{"formula": "CuInSn2LaN4", "sg": "#2", "xc": "ML-r2SCAN+rVV10", "predicted Eg [eV]": 0.05}
{"formula": "PrBiSe2", "sg": "R-3m", "xc": "ML-r2SCAN+rVV10", "free-carrier plasma frequency [eV]": 3.87}
{"formula": "hexagonal BeO(10-10)/trigonal Te(10-10), coincidence cell 2", "xc": "ML-r2SCAN+rVV10", "remark": "this method failed a lab check", "ideal work of separation (W_sep) [J m-2]": 0.33}
{"formula": "Al3Ni", "sg": "#221", "xc": "ML-r2SCAN", "predicted Eg [eV]": 0.00}
{"formula": "ordered Sn0.8Si0.2", "sg": "#164", "xc": "ML-r2SCAN", "compression modulus [GPa]": 49.2}
{"formula": "Zr2Co17", "sg": "#194", "case": "(10-16) face", "xc": "an ML model of the study of adsorption in HSE06+D4 (starting from r2SCAN's structures)", "ΔE_H* (HSE06+D4) [eV]": -0.95}
{"formula": "a-SiO2/a-HfO2 (oxide layer: 75% Yb + 25% Ca)", "xc": "ML-r2SCAN", "remark": "a learned potential made the glass; this method failed a lab check; the HfO2 is largely crystalline", "Vth change [V]": -0.439}
{"formula": "ZnSe2", "sg": "#113", "xc": "ML-QSGW", "predicted Eg [eV]": 2.85}
{"formula": "BaSnO3/SrGeO3 on SrTiO3(001)", "xc": "an ML model of a dielectric-dependent hybrid+SOC", "remark": "this method failed a lab check", "valence band offset ΔEv (positive if lower in SrGeO3) [eV]": -0.69}
{"formula": "non-crystalline (Al2O3)0.83(Li2O)0.17", "xc": "ML-r2SCAN", "remark": "a learned potential made the glass", "static k value": 8.2}
{"formula": "Cd(0001)/LaAlO3(11−20) interface", "xc": "ML-r2SCAN+rVV10", "remark": "this method failed a lab check", "separation work [J m-2]": 0.63}
{"formula": "ordered Mg0.5Cd0.5Se", "sg": "#141", "xc": "ML-r2SCAN", "remark": "without LO-TO splitting", "highest optical phonon frequency at Γ [cm⁻¹]": 210}
{"formula": "GdYH2Br4", "sg": "P-6m2", "xc": "ML-r2SCAN+rVV10", "electron effective mass [m0]": 18.9}
{"formula": "non-crystalline (La2O3)0.395(Ta2O5)0.218(TiO2)0.387", "xc": "ML-r2SCAN+rVV10", "remark": "a learned potential made the glass", "formation energy [eV atom⁻¹]": -3.52}
{"formula": "non-crystalline (ZrO2)0.559(BaO)0.366(Ta2O5)0.075", "xc": "ML-r2SCAN+rVV10", "remark": "a learned potential made the glass", "elastic modulus (E) [GPa]": 78}
{"formula": "K3NaPu2Se6", "sg": "#14", "xc": "ML-r2SCAN+rVV10", "remark": "without LO-TO splitting", "highest optical phonon frequency at Γ [cm⁻¹]": 208}
{"formula": "LiMg2ReN4", "sg": "#31", "xc": "ML-r2SCAN", "G-modulus [GPa]": 50}
{"formula": "tetragonal SrWO4(112) covered by orthorhombic Ge2ON2(010)", "xc": "ML-r2SCAN+rVV10 with HSE06 band edges", "valence band offset ΔEv (positive if lower in SrWO4) [eV]": 1.26}
{"formula": "Co3Pt on top of SiO2", "xc": "ML-r2SCAN", "remark": "a learned potential made the glass", "work of adhesion Wad for rigid separation [J m-2]": 0.77}
{"formula": "crystalline Ru3Zn on top of Al2O3, interfacial oxygen 2 nm⁻²", "xc": "ML-r2SCAN", "remark": "a learned potential made the glass; this method failed a lab check", "metal gate effective work function [eV]": 5.00}
{"formula": "Gd4AlSiTe9", "sg": "#5", "xc": "ML-r2SCAN+D4", "isotopically pure average lattice thermal conductivity at 300 K (r2SCAN, BTE) [W m⁻¹ K⁻¹]": 0.84}
{"formula": "1L MoS2 covered by La0.9Al0.1O1.5", "xc": "ML-r2SCAN with hybrid band edges", "remark": "a learned potential made the glass; this method failed a lab check", "conduction-edge offset (La0.9Al0.1O1.5 relative to MoS2) [eV]": 3.77}
{"formula": "YAuF6", "sg": "Cmme", "xc": "ML-r2SCAN", "remark": "without LO-TO splitting", "highest optical phonon frequency at Γ [cm⁻¹]": 610}
{"formula": "NaAlP2S6", "sg": "#43", "xc": "ML-r2SCAN", "predicted Eg [eV]": 3.23}